| crystal | symmetry | theory | predicted energy band gap [eV] |
|---|---|---|---|
| Ba2Ra2Ga2TiTeO12 | R-3m | ML-DD-r2SCANH with spin-orbit coupling | 3.61 |